ML estimates for real and hypothetical materials (not first-principles results):

1. ordered Ba1.25Ca3.75Te2.25Se0.75 (#151): ML-DFT (r2SCAN) intensity reflection coefficient at 450 nm 18.2 %
2. Bi7Ni4AsO24 (#67): ML-r2SCAN+U intensity reflection coefficient at 450 nm 20.3 %
3. Ba2Ag3ScSn4 (#115): ML-DFT (r2SCAN) intensity reflection coefficient at 450 nm 45.6 %
4. CaV3Cu11Pd2Au9 (P3m1): ML-DFT (r2SCAN) intensity reflection coefficient at 450 nm 57.1 %
5. ScIr2Al4 (#166): ML-DFT (r2SCAN) intensity reflection coefficient at 450 nm 41.6 %
6. SrMoZn2Ga2 (#164): ML-DFT (r2SCAN) intensity reflection coefficient at 450 nm 45.7 %
7. Mg2PtRuGe2 (Ibam): ML-DFT (r2SCAN) intensity reflection coefficient at 450 nm 40.4 %
8. SnV3Pt6 (#193): ML-DFT (r2SCAN) intensity reflection coefficient at 450 nm 58.0 %
9. WPt3 (P-6m2): ML-DFT (r2SCAN) intensity reflection coefficient at 450 nm 61.0 %
10. MgZrAu2Zn2 (#164): ML-DFT (r2SCAN) intensity reflection coefficient at 450 nm 49.8 %
11. ReF (#115): ML-r2SCAN+U+rVV10 intensity reflection coefficient at 450 nm 41.0 %
12. Ca15Y5Cu3Au (#123): ML-DFT (r2SCAN) intensity reflection coefficient at 450 nm 56.9 %